Estimates, from a fitted model

Columns: ML-estimated bandgap [eV]; ML-estimated atomic volume [Å³]; ML-estimated energy of formation [eV/atom]
AgGeLa3Se7 = 1.98 26 -1.58
Cu2Si0.6Sn0.4S3 = 1.66 18.7 -0.51
CaO11Ta2V2 = 2.61 14.2 -2.88
FeO8W3Zn = 1.24 11.1 -1.93
K3Ga2Ir3Se9 = 1.30 25 -0.76
K4BeZnSnAs4 = 1.22 27 -0.51
P0.6Hg0.4 = 0.92 22 -0.05
MgTi1.8Zr0.2O5 = 3.40 11.4 -3.29